Approximate values: calculated results with some random noise added.

If approximate r2SCAN+rVV10 with HSE06 band edges is used for a vertical molybdenum diselenide/SiH heterostructure of monolayers (remark: this method failed a lab check: barrier for holes), the resulting VBO (SiH relative to MoSe₂) is about -0.55 eV.
The entry for a vertical tin disulfide/hafnium nitride chloride heterostructure of monolayers (remark: this method failed a lab check: barrier for holes) records the approximate r2SCAN+rVV10 with HSE06 band edges VBO (HfNCl relative to SnS₂) as -0.5 eV.
If you need the VBO (WSe₂ relative to PbFI) for a vertical PbFI/tungsten diselenide heterostructure of monolayers (remark: this method failed a lab check: barrier for holes), approximate r2SCAN+rVV10 with HSE06 band edges gives 1.78 eV.
Property: VBO (ZrS₂ relative to BiTeBr); system: a vertical bismuth tellurobromide/zirconium disulfide heterostructure of monolayers (remark: this method failed a lab check: barrier for holes); approximate r2SCAN+rVV10 with HSE06 band edges value: about 0.00 eV.
